# Output of a DFT surrogate for known or invented materials

With ML-r2SCAN meta-GGA, we obtain for amorphous Fe51Ni22B27 (remark: a learned potential made the glass; the modulus is about 15% above a fully relaxed glass's) a Young's modulus of 178 GPa. With ML-r²SCAN+rVV10, we obtain for amorphous boron aluminum germanium oxide (Al/(B+Al+Ge) = 0.33, Ge/(B+Al+Ge) = 0.27) (remark: a learned potential made the glass) a Young's modulus of 62 GPa. With ML-r²SCAN+rVV10, we obtain for amorphous B0.532C0.247N0.221:H (23 at.% H, mass density 1.783 g cm⁻³) (remark: a learned potential made the glass) a Young's modulus of 127 GPa. With ML-r²SCAN+rVV10, we obtain for amorphous Ag77Zn23 oxide (remark: a learned potential made the glass) a Young's modulus of 62 GPa. Calculations on amorphous Ni7Zr3 with ML-r2SCAN meta-GGA (remark: a learned potential made the glass; the modulus is about 15% above a fully relaxed glass's) yield a Young's modulus of 111 GPa. Calculations on amorphous Co8MoB with ML-r2SCAN meta-GGA (remark: a learned potential made the glass; the modulus is about 15% above a fully relaxed glass's) yield a Young's modulus of 167 GPa. With ML-r²SCAN+rVV10, we obtain for amorphous Se-Sr-S (27 at.% Sr and 17 at.% S, balance Se) (remark: a learned potential made the glass) a Young's modulus of 25.8 GPa. Calculations on amorphous Co94Zr6 oxide with ML-r²SCAN+rVV10 (remark: a learned potential made the glass) yield a Young's modulus of 114 GPa. Calculations on amorphous Ge-Se-Si (35 at.% Se and 27 at.% Si, balance Ge) with ML-r²SCAN+rVV10 (remark: a learned potential made the glass) yield a Young's modulus of 46.7 GPa. Calculations on amorphous As-Zn-Se (28 at.% Zn and 10 at.% Se, balance As) with ML-r²SCAN+rVV10 (remark: a learned potential made the glass) yield a Young's modulus of 43.7 GPa. Calculations on amorphous SiBaON (25.4 at.% Si, 13.7 at.% Ba, 54.3 at.% O and 6.7 at.% N) with ML-r²SCAN+rVV10 (remark: a learned potential made the glass) yield a Young's modulus of 61 GPa. Calculations on amorphous Si69B16La15 oxide with ML-r²SCAN+rVV10 (remark: a learned potential made the glass) yield a Young's modulus of 57 GPa. Calculations on amorphous C-Zr-H-N (29 at.% Zr, 7 at.% H and 3 at.% N, balance C, mass density 2.289 g cm⁻³) with ML-r²SCAN+rVV10 (remark: a learned potential made the glass) yield a Young's modulus of 191 GPa. Calculations on amorphous Si53Al33Ca14 oxynitride with 30% N with ML-r²SCAN+rVV10 (remark: a learned potential made the glass) yield a Young's modulus of 127 GPa. With ML-r²SCAN+rVV10, we obtain for amorphous Al83Na17 oxide (remark: a learned potential made the glass) a Young's modulus of 124 GPa. Calculations on amorphous Fe-Zr-Si (18 at.% Zr and 16 at.% Si, balance Fe) with ML-r2SCAN meta-GGA (remark: a learned potential made the glass; the modulus is about 15% above a fully relaxed glass's) yield a Young's modulus of 135 GPa.